Estimated by a model fitted to DFT

baddeleyite-type HfO2, W_Hf-Li_i pair by surrogate HSE06 => association energy for W_Hf(+1) + Li_i(+1) → W_Hf–Li_i(+2) -0.05 eV
baddeleyite (ZrO2), tellurium on the oxygen site next to an extra, interstitial cobalt atom by surrogate HSE06 => complex binding energy, Te_O(+2) + Co_i(+2) → Te_O–Co_i(+4) -0.38 eV